Neural-network predictions for possibly hypothetical materials:

Te in an hcp Co matrix (T = 700 K) by ML-r²SCAN → ΔG$_{seg}$ at grain boundaries -0.76 eV
W dissolved in Pd at 900 K by ML-r²SCAN → ΔG$_{seg}$ at grain boundaries -0.14 eV
Rh dissolved in Al at 750 K by ML-r²SCAN → ΔG$_{seg}$ at grain boundaries -0.51 eV
La dissolved in Ni at 850 K by ML-r²SCAN → ΔG$_{seg}$ at grain boundaries -2.19 eV
Rh in an hcp Co matrix (T = 700 K) by ML-r²SCAN → ΔG$_{seg}$ at grain boundaries -0.18 eV
Pd dissolved in Au at 600 K by ML-r²SCAN → ΔG$_{seg}$ at grain boundaries -0.06 eV
Mg dissolved in Cu at 900 K by ML-r²SCAN → ΔG$_{seg}$ at grain boundaries -0.44 eV
Na dissolved in Al at 400 K by ML-r²SCAN → ΔG$_{seg}$ at grain boundaries -0.86 eV
B in hcp Co at 900 K by ML-r²SCAN → ΔG$_{seg}$ at grain boundaries -1.26 eV
Tc dissolved in Cu at 550 K by ML-r²SCAN → ΔG$_{seg}$ at grain boundaries -0.30 eV
Ca in an hcp Co matrix (T = 750 K) by ML-r²SCAN → ΔG$_{seg}$ at grain boundaries -1.35 eV
Ba dissolved in Au at 400 K by ML-r²SCAN → ΔG$_{seg}$ at grain boundaries -1.71 eV
Sb dissolved in Ag at 550 K by ML-r²SCAN → ΔG$_{seg}$ at grain boundaries -0.17 eV
Te in Cu at 650 K by ML-r²SCAN → ΔG$_{seg}$ at grain boundaries -0.94 eV
Br dissolved in Ti at 500 K by ML-r²SCAN → ΔG$_{seg}$ at grain boundaries -0.55 eV
As dissolved in Rh at 500 K by ML-r²SCAN → ΔG$_{seg}$ at grain boundaries -0.89 eV
Mn in Pt at 600 K by ML-r²SCAN → ΔG$_{seg}$ at grain boundaries 0.09 eV
Tc in an hcp Co matrix (T = 500 K) by ML-r²SCAN → ΔG$_{seg}$ at grain boundaries -0.22 eV
S dissolved in Au at 550 K by ML-r²SCAN → ΔG$_{seg}$ at grain boundaries -0.68 eV
Ga in Cu at 850 K by ML-r²SCAN → ΔG$_{seg}$ at grain boundaries -0.22 eV
Cl dissolved in Al at 500 K by ML-r²SCAN → ΔG$_{seg}$ at grain boundaries -1.42 eV
Ti in Rh at 600 K by ML-r²SCAN → ΔG$_{seg}$ at grain boundaries -0.16 eV
Ir dissolved in Al at 450 K by ML-r²SCAN → ΔG$_{seg}$ at grain boundaries -0.63 eV
Mn in Pd at 650 K by ML-r²SCAN → ΔG$_{seg}$ at grain boundaries -0.01 eV
Cl dissolved in Mo at 750 K by ML-r²SCAN → ΔG$_{seg}$ at grain boundaries -2.22 eV
B dissolved in Al at 800 K by ML-r²SCAN → ΔG$_{seg}$ at grain boundaries -0.77 eV
La dissolved in Ag at 850 K by ML-r²SCAN → ΔG$_{seg}$ at grain boundaries -0.88 eV
Au dissolved in Cu at 650 K by ML-r²SCAN → ΔG$_{seg}$ at grain boundaries -0.33 eV
Bi dissolved in Rh at 600 K by ML-r²SCAN → ΔG$_{seg}$ at grain boundaries -0.94 eV
Na dissolved in Ru at 650 K by ML-r²SCAN → ΔG$_{seg}$ at grain boundaries -0.94 eV
Tl dissolved in Al at 900 K by ML-r²SCAN → ΔG$_{seg}$ at grain boundaries -0.73 eV
Ti dissolved in Ni at 550 K by ML-r²SCAN → ΔG$_{seg}$ at grain boundaries -0.41 eV